Properties predicted by machine learning for possibly hypothetical materials (not simulated directly).

Within ML-HSE06, LiClO4·Cu2O (space group C2/c) is found to have a clamped-ion dielectric permittivity ε(∞) of 3.63.
monoclinic LiBaPO₄ was studied in ML-HSE06, where its clamped-ion dielectric permittivity ε(∞) equals 2.65.
Within ML-r²SCANh, Cs₂BeGeTe₄ (space group C2/c) is found to have a clamped-ion dielectric permittivity ε(∞) of 5.45.
Within ML-r²SCANh, IrSb₆O₁₂ (space group R3̄) is found to have a clamped-ion dielectric permittivity ε(∞) of 5.19.
Within ML-HSE06, GeO2(HPO4)·H2O (space group P21/m) is found to have a clamped-ion dielectric permittivity ε(∞) of 2.57.
Within ML-HSE06, C₈H₅BrO₃ (space group P2₁/c) is found to have a clamped-ion dielectric permittivity ε(∞) of 3.09.
Ge₇Se₁₂Cl₄ (space group P4̄) was studied in ML-r²SCAN and r²SCAN+rVV10, where its clamped-ion dielectric permittivity ε(∞) equals 5.08.
Within ML-HSE06, on the structure from r²SCAN+D4, Hg3P8 (space group P-3m1) is found to have a HSE06 electronic dielectric constant of 11.1.
CaCN₂ (space group P4mm) was studied in ML-HSE06, where its clamped-ion dielectric permittivity ε(∞) equals 3.26.
Within ML-HSE06, La₃O₄Cl (space group Cmcm) is found to have a clamped-ion dielectric permittivity ε(∞) of 3.55.
Within ML-HSE06, Re₆Ag₁₈Te₃Pb₇O₄₃ (space group P6/mmm) is found to have a clamped-ion dielectric permittivity ε(∞) of 4.90.
Within ML-r²SCAN, Li₇V₃WO₁₄ (space group P1̄) is found to have a clamped-ion dielectric permittivity ε(∞) of 3.38.
Within ML-r²SCAN, FrIO₃ (space group R3c) is found to have a clamped-ion dielectric permittivity ε(∞) of 3.31.
ordered Cd₀.₈Zn₀.₂S (space group Cmc2₁) was studied in ML-r²SCAN+U and PBEsol+U, where its clamped-ion dielectric permittivity ε(∞) equals 5.83.
Within ML-r²SCAN, FrCs₃Pd₂Se₁₆ (space group Cmm2) is found to have a r2SCAN high-frequency relative permittivity of 6.01.
SrGdFeSnO₆ (space group Pc) was studied in ML-r²SCAN+U and HSE06, where its clamped-ion dielectric permittivity ε(∞) equals 4.38.
Zn2SiTe4 (space group I-42m) was studied in ML-r²SCAN, where its r2SCAN high-frequency relative permittivity equals 8.02.
Within ML-HSE06, Cs₂PtBr₆ (space group P1̄) is found to have a clamped-ion dielectric permittivity ε(∞) of 3.72.
Ba₄Mo₆O₁₉ (space group I23) was studied in ML-HSE06, where its clamped-ion dielectric permittivity ε(∞) equals 5.82.
Si₂BC₂P (space group Pmma) was studied in ML-HSE06, where its clamped-ion dielectric permittivity ε(∞) equals 7.27.
Within ML-r²SCAN, Ga₆Si₂₃P₈C₂₁N₆ (space group Pc) is found to have a r2SCAN high-frequency relative permittivity of 7.57.
Within ML-r²SCAN and HSE06, Cu₆GeMoS₈ (space group F4̄3m) is found to have a clamped-ion dielectric permittivity ε(∞) of 6.82.
Within ML-r²SCANh, Pr₂Ti₂O₇ (space group Cc) is found to have a clamped-ion dielectric permittivity ε(∞) of 5.02.
Within ML-HSE06, NaAc4AuO8 (space group Cmc21) is found to have a clamped-ion dielectric permittivity ε(∞) of 4.00.
Li₈Zr₄AsN₇ (space group P2₁) was studied in ML-r²SCAN and HSE06, where its clamped-ion dielectric permittivity ε(∞) equals 7.02.
LuInO3 (space group Pnma) was studied in ML-r²SCANh, where its clamped-ion dielectric permittivity ε(∞) equals 4.13.
CsCO (space group I4/mmm) was studied in ML-HSE06, where its clamped-ion dielectric permittivity ε(∞) equals 2.75.
Gd3YFe4SnMo5O20 (space group P-1) was studied in ML-HSE06, where its clamped-ion dielectric permittivity ε(∞) equals 5.78.
Within ML-r²SCAN, CaSc₄O₇ (space group C2/c) is found to have a clamped-ion dielectric permittivity ε(∞) of 3.52.
Within ML-HSE06, La₃PdAl₅O₁₄ (space group P321) is found to have a clamped-ion dielectric permittivity ε(∞) of 3.75.
BiCdVO₅ (space group Pna2₁) was studied in ML-r²SCANh, where its clamped-ion dielectric permittivity ε(∞) equals 4.44.
Within ML-r²SCAN, Cs₄K₃Zr₄TlTe₁₂ (space group I4̄m2) is found to have a r2SCAN high-frequency relative permittivity of 5.72.